The numbers that follow are not calculations or measurements: all are machine-learned estimates of what the specified method would give. Some random noise has been added.

With the ML-HSE functional, the binding energy (positive if they attract) (between neutral defects) for a nearest-neighbor Ta_i–Sc_In pair in CuAu-I ordered InGaAs2 (P-4m2, ordered alloy) works out to 0.5 eV.
The table lists the ML-HSE pair binding energy (positive if bound) for neutral pair from neutral constituents for Re on Mo's site next to interstitial C in 2H-MoS2 (P63/mmc) as 0.97 eV.
Evaluating the E$_{bind}$ for neutral defects (energy released on pairing) for interstitial Co next to interstitial Hf in zinc-blende CdTe (F-43m) with ML-HSE gives about 2.43 eV.
ML-HSE | a vacancy of N next to As on Si's site in Si2N2O (Cmc21) | binding energy (positive if they attract) (between neutral defects) | about 5.00 eV
System: a complex of interstitial W and interstitial Zn in tetragonal tin monoxide; functional: ML-HSE; binding energy Eb (positive if bound) for neutral defects: about 0.9 eV.
Going by ML-HSE, the pair binding energy (neutral pair from neutral constituents, > 0 is attractive) for a Ba–N defect pair (Ba(Sc)–N(i)) in cubic scandia should be 1.4 eV.
Based on ML-HSE, the pair binding energy for neutral defects (isolated defects minus complex) for a defect pair of the Au interstitial and a Se-for-O substitution in ferroelectric orthorhombic hafnium(IV) oxide is estimated at 0.5 eV.
If you need the Eb (neutral defects, positive if bound) for Si on Se's site next to interstitial Au in zinc-blende ZnSe (F-43m), ML-HSE gives 1.8 eV.
The short answer is that the ML-HSE complex binding energy (positive if bound) for neutral defects for a Si-site vacancy neighboring a P atom occupying a Hf lattice site in zircon-type hafnium silicate is 6.7 eV.
